Estimates from a network trained on simulations (not calculations):

ML-r2SCAN gives a neutral O vacancy in Li2WO4 (R-3) (O-rich) an energy of formation of 5.50 eV. ML-r2SCAN with HSE06 band edges gives a N substitutional on O in Zr15Te2Ru3O40 (No. 225) (in the growth regime where the defect forms most readily) (remark: further charges may be stable) a defect formation energy E^f for a mid-gap Fermi level of 3.29 eV.